At the ML-DFT (r2SCAN) level, melt-quenched amorphous GeTiOx (Ge:Ti = 64:36) (remark: a learned potential made the glass) shows a predicted band gap including tail states of 3.37 eV.

At the ML-hybrid DFT (HSE06) level, melt-quenched amorphous silicon aluminum titanium oxynitride (Si0.59Al0.33Ti0.08O1.523N0.208) (remark: a learned potential made the glass) shows a predicted band gap including tail states of 3.73 eV.

According to ML-DFT (r2SCAN), amorphous Si62Y24Mg14 oxide (remark: a learned potential made the glass) has a predicted band gap including tail states of 4.65 eV.

According to ML-hybrid DFT (HSE06), amorphous Ta2O5/TiO2/Al2O3-doped SiO2 (13.5 mol% Ta2O5, 7.1 mol% TiO2 and 4.1 mol% Al2O3) (remark: a learned potential made the glass) has a predicted band gap including tail states of 4.86 eV.

According to ML-hybrid DFT (HSE06), melt-quenched amorphous Si0.93Y0.07Ox (remark: a learned potential made the glass) has a predicted band gap including tail states of 6.26 eV.

According to ML-r2SCAN+D3, amorphous Sb14Se65Te21 (remark: a learned potential made the glass) has a predicted bandgap without tail states of 1.04 eV.

At the ML-r2SCAN+D3 level, melt-quenched amorphous arsenic-tellurium (25 at.% As and 75 at.% Te) (remark: a learned potential made the glass) shows a predicted bandgap without tail states of 0.90 eV.

According to ML-DFT (r2SCAN), melt-quenched amorphous Si0.51Mg0.32Ta0.17O1.77 (remark: a learned potential made the glass) has a predicted band gap including tail states of 4.02 eV.

At the ML-hybrid DFT (HSE06) level, amorphous Al68Si32 oxynitride with 12% N (remark: a learned potential made the glass) shows a predicted band gap including tail states of 4.64 eV.

According to ML-hybrid DFT (HSE06), amorphous S76Ti24 oxynitride with 29% N (remark: a learned potential made the glass) has a predicted band gap including tail states of 2.88 eV.

According to ML-hybrid DFT (HSE06), melt-quenched amorphous magnesium silicon titanium oxynitride (Mg0.58Si0.37Ti0.05O0.786N0.423) (remark: a learned potential made the glass) has a predicted band gap including tail states of 3.73 eV.

According to ML-hybrid DFT (HSE06), amorphous Si70Al23Th7 oxide (remark: a learned potential made the glass) has a predicted band gap including tail states of 5.80 eV.

At the ML-r2SCAN+D3 level, melt-quenched amorphous Ge0.47La0.28Se0.14S0.11 (remark: a learned potential made the glass) shows a predicted bandgap without tail states of 1.93 eV.

At the ML-hybrid DFT (HSE06) level, melt-quenched amorphous Sb0.36Se0.24As0.22S0.18 (remark: a learned potential made the glass) shows a predicted bandgap without tail states of 1.75 eV.

According to ML-hybrid DFT (HSE06), melt-quenched amorphous silicon tantalum oxynitride (Si0.73Ta0.27O1.83N0.203) (remark: a learned potential made the glass) has a predicted band gap including tail states of 3.99 eV.

At the ML-hybrid DFT (HSE06) level, amorphous Si52Al34Ti14 oxynitride with 24% N (remark: a learned potential made the glass) shows a predicted band gap including tail states of 3.31 eV.

According to ML-r2SCAN+D3, melt-quenched amorphous S0.72Si0.25Ga0.03 (remark: a learned potential made the glass) has a predicted bandgap without tail states of 2.85 eV.

According to ML-DFT (r2SCAN), melt-quenched amorphous Mg0.44Ta0.35La0.21O1.63 (remark: a learned potential made the glass) has a predicted band gap including tail states of 3.99 eV.

At the ML-DFT (r2SCAN) level, melt-quenched amorphous silicon tantalum scandium oxynitride (Si0.68Ta0.24Sc0.08O1.811N0.179) (remark: a learned potential made the glass) shows a predicted band gap including tail states of 3.21 eV.

According to ML-hybrid DFT (HSE06), amorphous Al45S24Mg23Ti8 oxide (remark: a learned potential made the glass) has a predicted band gap including tail states of 4.61 eV.

According to ML-DFT (r2SCAN), amorphous As84Sc16 oxide (remark: a learned potential made the glass) has a predicted band gap including tail states of 3.39 eV.

According to ML-hybrid DFT (HSE06), melt-quenched amorphous Te0.59Ge0.21Se0.14S0.06 (remark: a learned potential made the glass) has a predicted bandgap without tail states of 1.46 eV.

At the ML-DFT (r2SCAN) level, melt-quenched amorphous Si0.47Y0.26Ti0.19La0.08O1.83 (remark: a learned potential made the glass) shows a predicted band gap including tail states of 3.42 eV.

According to ML-hybrid DFT (HSE06), amorphous Ge15As8S66Te11 (remark: a learned potential made the glass) has a predicted bandgap without tail states of 2.55 eV.

According to ML-r2SCAN+D3, melt-quenched amorphous Te0.5S0.31Sb0.19 (remark: a learned potential made the glass) has a predicted bandgap without tail states of 0.99 eV.

According to ML-DFT (r2SCAN), amorphous Al50Sr33Sb17 oxide (remark: a learned potential made the glass) has a predicted band gap including tail states of 3.51 eV.

According to ML-DFT (r2SCAN), melt-quenched amorphous Ge0.5Sr0.28Al0.22O1.61 (remark: a learned potential made the glass) has a predicted band gap including tail states of 3.75 eV.

According to ML-DFT (r2SCAN), melt-quenched amorphous Te0.89Sc0.11Ox (remark: a learned potential made the glass) has a predicted band gap including tail states of 2.37 eV.

According to ML-hybrid DFT (HSE06), melt-quenched amorphous Sr0.63Si0.27Ti0.1O1.37 (remark: a learned potential made the glass) has a predicted band gap including tail states of 4.76 eV.

At the ML-DFT (r2SCAN) level, melt-quenched amorphous silicon yttrium magnesium oxynitride (Si0.65Y0.25Mg0.1O1.595N0.12) (remark: a learned potential made the glass) shows a predicted band gap including tail states of 4.11 eV.

According to ML-r2SCAN+D3, melt-quenched amorphous Te0.51As0.2Ge0.11S0.1Ga0.08 (remark: a learned potential made the glass) has a predicted bandgap without tail states of 1.09 eV.

At the ML-DFT (r2SCAN) level, melt-quenched amorphous Ga0.87Mg0.13Ox (remark: a learned potential made the glass) shows a predicted band gap including tail states of 3.16 eV.